La3Nb4Te4Au5 in P4/mmm was studied in ML-r2SCAN+rVV10, where its formation energy from the elements equals -0.7 eV atom⁻¹. Within ML-HSE06+D3, strontium zirconium selenide (Sr2ZrSe4) in Pbam is found to have a formation energy from the elements of -1.9 eV atom⁻¹.